A fitted model's guesses (not simulated directly).

TiN (001)/calcite-structured CaCO3 (10−14) stack; ML-r2SCAN+rVV10 with HSE06 band edges; n-type Schottky barrier: 2.2 eV